Learned estimates of DFT results for materials that may not exist (not calculations)

Within ML-r2SCAN+rVV10 and r2SCAN, tetragonal ZnI$_{2}$ (space group I-42d, no. 122) is found to have an integrated intensity of the strongest infrared absorption band of 117 km/mol.

Within ML-r2SCAN meta-GGA, monoclinic YP$_{3}$O$_{9}$ (space group C2/m, no. 12) is found to have an integrated intensity of the strongest infrared absorption band of 1775 km/mol.

Within ML-r2SCAN meta-GGA, tetragonal Na$_{6}$MoN$_{4}$ (space group P4$_{2}$/mcm, no. 132) is found to have an integrated intensity of the strongest infrared absorption band of 2256 km/mol.

CsTbSe2 (space group R-3m) was studied in ML-r2SCAN+rVV10 and r2SCAN, where its integrated intensity of the strongest infrared absorption band equals 595 km/mol.

orthorhombic K$_{2}$S$_{2}$ (space group Immm, no. 71) was studied in ML-r2SCAN+rVV10 and r2SCAN, where its integrated intensity of the strongest infrared absorption band equals 132 km/mol.

rhombohedral Rb$_{2}$HgSe$_{2}$ (space group R3, no. 146) was studied in ML-r2SCAN+rVV10 and r2SCAN, where its integrated intensity of the strongest infrared absorption band equals 127 km/mol.

Within ML-r2SCAN+U and HSE06, Ni6BiAl(BO3)6 (space group R-3) is found to have an integrated intensity of the strongest infrared absorption band of 8172 km/mol.

Within ML-r2SCAN+rVV10 and r2SCAN, tetragonal Cu$_{2}$HgTiS$_{4}$ (space group P-42m, no. 111) is found to have an integrated intensity of the strongest infrared absorption band of 876 km/mol.